Sr$_{2}$AlMoO$_{6}$ in I4/mmm, No. 139, neutral Al vacancy defect (v$_{\mathrm{Al}}$), Al-rich growth conditions
functional: ML-r2SCAN+U
energy of formation: 6.46 eV

VTi$_{6}$Zn$_{5}$ in Cmmm, No. 65
functional: ML-r²SCAN
E$_{form}$: -0.19 eV per atom

interface of Cd$_{x}$Mg$_{1-x}$Se (x = 0.1875) with Al$_{0.6875}$Ga$_{0.3125}$As$_{0.8125}$Sb$_{0.1875}$, (001) orientation, at the in-plane lattice constant of InP
functional: ML-HSE06+SOC
remark: this method failed a lab check
conduction-band offset (Al$_{0.6875}$Ga$_{0.3125}$As$_{0.8125}$Sb$_{0.1875}$ minus Cd$_{0.1875}$Mg$_{0.8125}$Se): 0.19 eV

Sc$_{0.9}$Al$_{0.1}$O$_{1.5}$/GaN heterojunction
functional: ML-r2SCAN with hybrid band edges
remark: a learned potential made the glass; this method failed a lab check
ΔE$_{c}$ (Sc$_{0.9}$Al$_{0.1}$O$_{1.5}$ minus GaN): 1.81 eV

Sn in I41/amd, dilute P solute
functional: ML-r²SCAN
solution energy referenced to the solute's elemental chemical potential: 0.60 eV

Sr2SiO4 in P21/c, C on O's site, in the growth that favours it most
functional: ML-r2SCAN with HSE06 band edges
remark: further charges may be stable
energy of defect formation with the Fermi level at the gap centre: 3.57 eV

Zr$_{15}$Ga$_{5}$Fe$_{24}$Ag$_{16}$ in P1, No. 1
functional: ML-r²SCAN
E$_{form}$: -0.08 eV per atom

C$_{6}$H$_{15}$BaO$_{13}$P$_{3}$ in P$\bar{1}$, No. 2
functional: ML-r2SCAN+rVV10
modulus of rigidity (G): 12.3 GPa